Estimated by a model fitted to DFT

- Ni<sub>2</sub>Si(100) [Pnma]/HfSe<sub>3</sub>(001) [P2<sub>1</sub>/m]: ML-r2SCAN+rVV10 (remark: this method failed a lab check: work of separation) ideal work of separation (W<sub>sep</sub>) 1.49 J/m^2
- C2/c BiO2(100) on Fddd BaAu2P4(001): ML-r2SCAN+rVV10 ideal work of separation (W<sub>sep</sub>) 1.26 J/m^2
- ZnAl<sub>2</sub>Se<sub>4</sub>(001) [I-4]/SrTiO<sub>3</sub>(100) [Pm-3m]: ML-r2SCAN+rVV10 ideal work of separation (W<sub>sep</sub>) 1.48 J/m^2
- Zr<sub>3</sub>Te(110) [I-4]/CaAg(001) [Cmcm]: ML-r2SCAN+rVV10 ideal work of separation (W<sub>sep</sub>) 2.14 J/m^2
- Ti<sub>3</sub>InN(111) [Pm-3m]/LuIr<sub>2</sub>(111) [Fd-3m]: ML-r2SCAN+rVV10 ideal work of separation (W<sub>sep</sub>) 5.1 J/m^2
- Zn(0001) on a MoO<sub>2</sub>(−101) substrate: ML-r2SCAN+rVV10 (remark: this method has passed no lab check, and failed one on pairs that react) separation work 0.77 J/m^2
- ScSi(010) [Cmcm]/Bi<sub>2</sub>S<sub>3</sub>(100) [Pnma]: ML-r2SCAN+rVV10 (remark: this method failed a lab check: work of separation) ideal work of separation (W<sub>sep</sub>) 1.28 J/m^2
- P63/mmc Li3As(0001) on C2/m Ga4GeO8(20-1): ML-r2SCAN+rVV10 ideal work of separation (W<sub>sep</sub>) 0.8 J/m^2
- Fm-3m Au(111) on Pnma SrH2(001): ML-r2SCAN+rVV10 (remark: this method failed a lab check: work of separation) ideal work of separation (W<sub>sep</sub>) 1.12 J/m^2
- Ir<sub>2</sub>Si(010) [Pnma]/Te(10-10) [P3<sub>1</sub>21]: ML-r2SCAN+rVV10 (remark: this method failed a lab check: work of separation) ideal work of separation (W<sub>sep</sub>) 1.95 J/m^2
- Immm Ti3B4(001) on Cmcm CsCuO(110): ML-r2SCAN+rVV10 (remark: this method failed a lab check: work of separation) ideal work of separation (W<sub>sep</sub>) 0.3 J/m^2
- MgB<sub>2</sub>(10-10) [P6/mmm]/TaO<sub>2</sub>(101) [P4<sub>2</sub>/mnm]: ML-r2SCAN+rVV10 ideal work of separation (W<sub>sep</sub>) 3.12 J/m^2
- Nb<sub>3</sub>B<sub>2</sub>(100) [P4/mbm]/SrGd<sub>2</sub>O<sub>4</sub>(100) [Pnma]: ML-r2SCAN+rVV10 (remark: this method failed a lab check: work of separation) ideal work of separation (W<sub>sep</sub>) 2.01 J/m^2
- Cu(100) [Fm-3m]/Cr<sub>3</sub>C<sub>2</sub>(100) [Pnma]: ML-r2SCAN+rVV10 ideal work of separation (W<sub>sep</sub>) 3.72 J/m^2
- NbAu<sub>2</sub>(11-20) [P6/mmm]/Sb<sub>2</sub>Se<sub>3</sub>(101) [Pnma]: ML-r2SCAN+rVV10 (remark: this method failed a lab check: work of separation) ideal work of separation (W<sub>sep</sub>) 1.68 J/m^2
- V<sub>2</sub>B<sub>3</sub>(111) [Cmcm]/Cu(110) [Fm-3m]: ML-r2SCAN+rVV10 ideal work of separation (W<sub>sep</sub>) 3.41 J/m^2